Estimated by a model fitted to DFT

Task: estimate the estimated r2SCAN+rVV10 result for orthorhombic platinum digermanide (101) deposited on cubic lead telluride (110) (remark: this method failed a lab check: work of separation).
Answer: work of separation 0.94 J m-2

Task: estimate the estimated r2SCAN+rVV10 result for zircon-type yttrium orthovanadate (100) deposited on hexagonal zinc oxide (10-10).
Answer: work of separation 0.73 J m-2

Q: What does estimated r2SCAN+rVV10 give for trigonal Ti6O (0001) deposited on monoclinic yttrium disilicate (010) (remark: this method failed a lab check: work of separation)?
A: The work of separation is 1.78 J m-2.

Task: estimate the estimated r2SCAN+rVV10 result for Pm-3m NbO(100) on Fm-3m NiO(100) (remark: this method failed a lab check: work of separation).
Answer: work of separation 2.84 J m-2

Task: estimate the estimated r2SCAN+rVV10 result for cubic carbon (111) deposited on tetragonal scandium vanadate (101).
Answer: work of separation 1.66 J m-2

Task: estimate the estimated r2SCAN+rVV10 result for hexagonal scandium diboride (0001) deposited on cubic germanium (100) (remark: this method failed a lab check: work of separation).
Answer: work of separation 2.89 J m-2

Task: estimate the estimated r2SCAN+rVV10 result for P-3m1 Ta2C(10-10) on P63/mmc Os(0001).
Answer: work of separation 6.31 J m-2

Task: estimate the estimated r2SCAN+rVV10 result for cubic YIr2 (111) deposited on rhombohedral molybdenum disulfide (0001) (remark: this method failed a lab check: work of separation).
Answer: work of separation 1.89 J m-2

Task: estimate the estimated r2SCAN+rVV10 result for fcc aluminum (100) deposited on cubic calcium (110).
Answer: work of separation 1.45 J m-2

Q: What does estimated r2SCAN+rVV10 give for a film of magnesium (0001) on Sr-terminated orthorhombic perovskite-type strontium hafnate (101) (remark: this method failed a lab check: a work of adhesion's change between two substrates)?
A: The work of separation is 0.75 J m-2.

Q: What does estimated r2SCAN+rVV10 give for orthorhombic SrNbO3 (010) deposited on hexagonal niobium nitride (10-10)?
A: The work of separation is 2.54 J m-2.

Task: estimate the estimated r2SCAN+rVV10 result for rhombohedral RbSmS2 (10-11) deposited on tetragonal zinc germanium phosphide (110).
Answer: work of separation 0.44 J m-2

Task: estimate the estimated r2SCAN+rVV10 result for a film of zinc (0001) on TiSi-terminated Mn5Si3-type pentatitanium trisilicide (10−11) (remark: this method has passed no lab check, and failed one on pairs that react).
Answer: work of separation 2.43 J m-2

Q: What does estimated r2SCAN+rVV10 give for rhombohedral LiPb (10-11) deposited on tetragonal AgYTe2 (100) (remark: this method failed a lab check: work of separation)?
A: The work of separation is 0.56 J m-2.

Task: estimate the estimated r2SCAN+rVV10 result for L12 HfIr3 (111) deposited on hexagonal vanadium aluminum carbide (0001).
Answer: work of separation 6.59 J m-2

Q: What does estimated r2SCAN+rVV10 give for cubic argon (110) deposited on cubic indium phosphide (110)?
A: The work of separation is 0.14 J m-2.

Task: estimate the estimated r2SCAN+rVV10 result for bcc tungsten (100) deposited on cubic lithium sulfide (110) (remark: this method failed a lab check: work of separation).
Answer: work of separation 1.43 J m-2

Q: What does estimated r2SCAN+rVV10 give for a film of gallium (010) on Sr-terminated orthorhombic perovskite-type strontium zirconate (101) (remark: this method failed a lab check: a work of adhesion's change between two substrates)?
A: The work of separation is 0.86 J m-2.

Task: estimate the estimated r2SCAN+rVV10 result for a film of lead (111) on Ta-terminated CuAl2-type ditantalum boride (001) (remark: this method has passed no lab check, and failed one on pairs that react).
Answer: work of separation 2.44 J m-2

Q: What does estimated r2SCAN+rVV10 give for pyrochlore bismuth ruthenate (111) deposited on cubic strontium fluoride (111) (remark: this method failed a lab check: work of separation)?
A: The work of separation is 0.63 J m-2.

Task: estimate the estimated r2SCAN+rVV10 result for tetragonal tin(IV) fluoride (001) deposited on hexagonal tungsten disulfide (0001).
Answer: work of separation 0.19 J m-2

Q: What does estimated r2SCAN+rVV10 give for hexagonal molybdenum ditelluride (0001) deposited on chalcopyrite magnesium germanium arsenide (001)?
A: The work of separation is 0.24 J m-2.

Q: What does estimated r2SCAN+rVV10 give for Pnma Ca2Si(011) on R-3c NdAlO3(10-14)?
A: The work of separation is 1.31 J m-2.

Q: What does estimated r2SCAN+rVV10 give for fcc aluminum (100) deposited on hexagonal lanthanum fluoride selenide (10-12) (remark: this method failed a lab check: work of separation)?
A: The work of separation is 0.84 J m-2.